Formula  Theory  Remark  Effective work function [eV]
crystalline PdRe on a-HfO₂, with 4.5 interfacial O atoms per nm²  ML-DFT-r2SCAN  a learned potential made the glass; this method failed a lab check  5.2